# Learned estimates of DFT results for possibly hypothetical materials

ML-DFT-r2SCAN run on Ba6La2Co4O15 (Cc, no. 9), neutral O vacancy, O-rich limit finished: E_f = 2.76 eV